Machine-learning estimates for possibly hypothetical materials (not simulated directly):

When the Ge_{N} defect in orthorhombic BeGeN2 (Pna21, #33) is calculated with ML-r2SCAN with HSE06 band edges (remark: further charges may be stable), the (+/0) donor level above the valence band is 1.9 eV.

We ran ML-r2SCAN on rhombohedral AgNaF2(0001) surface (R-3m, #166) and found that its ionization energy is 5.6 eV.

We ran ML-RPBE on monoclinic Rh2Y5(1 0 0) surface (C2/c, #15) and found that its RPBE ΔE_ads(*H) is -0.8 eV.

When hexagonal Gd2La6O11 (P63mc, #186) (for T = 300 K) is calculated with ML-r2SCAN, the lattice thermal conductivity without isotope scattering is 3.1 W/m·K.

When ZnGa2S4 (I-4) is calculated with ML-r2SCAN, the static dielectric constant is 9.

When the (010) surface of Hg2ZnTe3 (Cmc21) is calculated with an ML model of the study of adsorption in HSE06+D4 (starting from r2SCAN's structures), the E_ads of H2O (HSE06+D4) is -0.5 eV.

When the (11-20) surface of Th3Sb3As (R3c) is calculated with ML-r2SCAN+rVV10, the ionization energy is 4.5 eV.

We ran ML-r2SCAN+rVV10 on FeCo(110) on top of TiO2(101) (I41/amd) (remark: this method failed a lab check) and found that its work of separation W_sep is 1.4 J m⁻².

When tetragonal BiKF4 (P4/mmm, #123) is calculated with ML-HSE06, the predicted band-gap energy is 5.4 eV.

When amorphous aluminum silicon oxynitride (Si/(Al+Si) = 0.18, N/(N+O) = 0.34) is calculated with an ML model of a learned potential, the volumetric mass density is 2.9 g/cc.

When amorphous P0.41Ba0.33Al0.26O1.75 is calculated with ML-r2SCAN (remark: a learned potential made the glass), the static dielectric constant is 9.

When a NiB(010) contact to InPO4(011) is calculated with ML-r2SCAN+rVV10 with HSE06 band edges (remark: this method failed a lab check), the E_c − E_F at the interface is 1.6 eV.

We ran ML-r2SCAN+U on orthorhombic Ta16FeNi7O48(0 0 1) surface (Pmn21, #31) (from the bulk band edges) and found that its ionization energy is 6.2 eV.

When HfRhCuSn (F-43m) is calculated with ML-r2SCAN, the compression modulus is 167 GPa.

We ran ML-r2SCAN on ZrGe2 on CdSe(10-10) and found that its specific interfacial energy is -0.3 J m⁻².

When Ti5Si3 in contact with α-Ga2O3(0001) is calculated with ML-r2SCAN with HSE06 band edges (remark: this method failed a lab check), the E_c − E_F at the interface is 0.0 eV.

When the neutral V_{Hf} defect in orthorhombic HfAsO (Immm, #71) (hafnium-rich environment) is calculated with ML-r2SCAN+rVV10, the defect formation enthalpy ΔH_f is 6.9 eV.

We ran an ML model of a dielectric-dependent hybrid+SOC on β-Al1.25In0.25Ga0.5O3/β-(AlxGa1−x)2O3 (x = 0.375) on a (010) β-Al0.25In0.25Ga1.5O3 substrate (remark: this method failed a lab check) and found that its conduction band lineup (β-Al0.75Ga1.25O3 measured from β-Al1.25In0.25Ga0.5O3) is 0.0 eV.

When the Cl_{O} defect in beta-zinc oxalate is calculated with ML-r2SCAN with HSE06 band edges (remark: further charges may be stable), the (+/0) donor level above the valence band is 3.2 eV.

We ran an ML model of a dielectric-dependent hybrid+SOC on LaInO3/BiScO3 on a (001) SrTiO3 substrate (remark: this method failed a lab check) and found that its conduction band lineup (BiScO3 measured from LaInO3) is -0.8 eV.

When TiNi2Ga in contact with AlGaN2(10-10) is calculated with ML-r2SCAN, the specific interfacial energy is 1.0 J m⁻².

When In0.75Al0.1875Ga0.0625As/In0.4375Al0.125Ga0.4375As0.75Sb0.25 on InP(001) is calculated with ML-HSE06+SOC (remark: this method failed a lab check), the conduction band lineup (In0.4375Al0.125Ga0.4375As0.75Sb0.25 measured from In0.75Al0.1875Ga0.0625As) is 0.2 eV.

We ran ML-r2SCAN on orthorhombic CaP2O5 (Pmmn, #59) and found that its modulus of rigidity (G) is 30 GPa.

When RbPbAsCl6 (P-3m1) is calculated with ML-HSE06, the predicted band-gap energy is 3.9 eV.